Approximate values from a learned model for possibly hypothetical materials (not calculations).

According to ML-r²SCAN+U+rVV10, monoclinic K2NaNpBr6 (potassium sodium neptunium bromide) in P21/c has a hole effective mass of 25.0 m_0.
At the ML-r²SCAN+rVV10 level, triclinic Si7H10FN3O3S in P-1 shows a hole effective mass of 7.4 m_0.
According to ML-r²SCAN+rVV10, triclinic Al4Ta2Se11 (aluminum tantalum selenide) in P-1 has a hole effective mass of 1.83 m_0.
According to ML-r2SCAN meta-GGA, monoclinic Ti2Ag4BiAt12F3 in C2/c has a hole effective mass of 0.92 m_0.
At the ML-r²SCAN+U level, hexagonal Au3Cr7O12 (gold chromium oxide) in P63/mcm shows a hole effective mass of 3.5 m_0.
According to ML-r²SCAN+U, Rb2AmI2Cl4 in I4/mmm has a hole effective mass of 1.77 m_0.
According to ML-r²SCAN+rVV10, trigonal In3SeCl7 in P3m1 has a hole effective mass of 5.7 m_0.
At the ML-r²SCAN+rVV10 level, Si12H8N4S4Cd in C2/c shows a hole effective mass of 2.26 m_0.
At the ML-r2SCAN meta-GGA level, tetragonal Cs2Si3 (cesium silicide) in I4/mmm shows a hole effective mass of 1.27 m_0.
According to ML-r²SCAN+rVV10, monoclinic KGaSe2 (potassium gallium selenide) in C2 has a hole effective mass of 0.95 m_0.
According to ML-r²SCAN+U, monoclinic Tl2Ni(MoO4)2·6H2O in P21/c has a hole effective mass of 6.0 m_0.
At the ML-r2SCAN meta-GGA level, Hf7TiN8F8 in P21 shows a hole effective mass of 1.12 m_0.
At the ML-r²SCAN+rVV10 level, monoclinic C5H4AgN2O6Sc in P21/c shows a hole effective mass of 7.7 m_0.
At the ML-r²SCAN+rVV10 level, hexagonal YScH2Br4 in P-6m2 shows a hole effective mass of 1.39 m_0.
According to ML-r2SCAN meta-GGA, monoclinic KLaTe2O8 in P21/c has a hole effective mass of 6.3 m_0.
At the ML-r2SCAN meta-GGA level, monoclinic C12H13N3O6 in P21 shows a hole effective mass of 11.3 m_0.
According to ML-r2SCAN meta-GGA, monoclinic La6Fe11NbO28 (lanthanum iron niobium oxide) in C2 has a hole effective mass of 2.53 m_0.
According to ML-r2SCAN meta-GGA, monoclinic RaIn4Se7 (radium indium selenide) in C2/c has a hole effective mass of 1.08 m_0.
At the ML-r²SCAN+rVV10 level, rhombohedral Fr2Mg21Te7O44 in R-3 shows a hole effective mass of 12.5 m_0.
According to ML-r2SCAN meta-GGA, monoclinic Ca7Sc2O10 (calcium scandium oxide) in P2/m has a hole effective mass of 2.13 m_0.
According to ML-r²SCAN+rVV10, monoclinic C4H10Cl2AlN2 in C2/c has a hole effective mass of 7.0 m_0.
According to ML-r2SCAN meta-GGA, trigonal KY(SeO4)2 in P-3m1 has a hole effective mass of 5.6 m_0.
According to ML-r²SCAN+rVV10, tetragonal LiGaSnSe4 (lithium gallium tin selenide) in I-4 has a hole effective mass of 0.97 m_0.
At the ML-r2SCAN meta-GGA level, tetragonal CdSb2O6 in P42/mnm shows a hole effective mass of 2.12 m_0.
At the ML-r²SCAN+U level, monoclinic ZnMo2Si4O12 in C2 shows a hole effective mass of 14.0 m_0.
According to ML-r²SCAN+rVV10, tetragonal K4In7HgBr15 (potassium indium mercury bromide) in P4/mnc has a hole effective mass of 0.99 m_0.
According to ML-r2SCAN meta-GGA, triclinic La16Fe3CoSe6S18O4 in P-1 has a hole effective mass of 13.8 m_0.
According to ML-r²SCAN+rVV10, triclinic Ti13H17Sr3OBr in P-1 has a hole effective mass of 7.6 m_0.
At the ML-r²SCAN+rVV10 level, FrSrSb in P4/nmm shows a hole effective mass of 1.73 m_0.
According to ML-r²SCAN+U, tetragonal La3Ce2Mo6WO24 in I-4 has a hole effective mass of 9.7 m_0.
At the ML-r2SCAN meta-GGA level, Cs8Ca2Gd2U2O15 in Pna21 shows a hole effective mass of 4.9 m_0.
According to ML-r2SCAN meta-GGA, tetragonal Cu2GaBS4 in I-4 has a hole effective mass of 1.17 m_0.